These calculated values have been blurred a little, so none is exact

Q: What does approximate r2SCAN give for Ar interstitial [0] in HfO2 (monoclinic)?
A: The migration barrier (within the (1 0 0) plane) is 2.44 eV.